Neural-network predictions for materials that may not exist (not calculations)

Calculations on Fd-3m Ge(110) on P63/mmc Co(10-11) with ML-r2SCAN+rVV10 (remark: this method failed a lab check) yield a work of separation of 3.16 J/m².

Calculations on PtSi(101)/BaB2Se6(001) with ML-r2SCAN+rVV10 (remark: this method failed a lab check) yield a work of separation of 0.75 J/m².

With ML-r2SCAN+rVV10, we obtain for GdSb(100)/Ba2ZnBi2(110) (remark: this method failed a lab check) a work of separation of 0.62 J/m².

With ML-r2SCAN+rVV10, we obtain for BeAl2O4(101)/TiO2(110) [P42/mnm] (remark: this method failed a lab check) a work of separation of 1.42 J/m².

Calculations on Ga2Te5(100)/MoSe2(0001) with ML-r2SCAN+rVV10 (remark: this method failed a lab check) yield a work of separation of 0.22 J/m².

With ML-r2SCAN+rVV10, we obtain for NaCl(100)/Si(110), fit 2 (remark: this method failed a lab check) a work of separation of 0.19 J/m².

With ML-r2SCAN+rVV10, we obtain for Pnnm CuSe2(010) on Pm-3m LuMg(100) (remark: this method failed a lab check) a work of separation of 4.54 J/m².

Calculations on Mo3Ge(111)/BaMoO4(001) with ML-r2SCAN+rVV10 (remark: this method failed a lab check) yield a work of separation of 1.64 J/m².

Calculations on Fm-3m Al(110) on Fm-3m Fe3Al(110) with ML-r2SCAN+rVV10 (remark: this method failed a lab check) yield a work of separation of 3.31 J/m².

Calculations on ScGe(001)/PdAs2(100) with ML-r2SCAN+rVV10 (remark: this method failed a lab check) yield a work of separation of 1.74 J/m².

Calculations on ScPdSb(110)/BaAgSb(10-10) with ML-r2SCAN+rVV10 (remark: this method failed a lab check) yield a work of separation of 1.13 J/m².

With ML-r2SCAN+rVV10, we obtain for V2C(110)/TiSi2(001) [Fddd] (remark: this method failed a lab check) a work of separation of 4.72 J/m².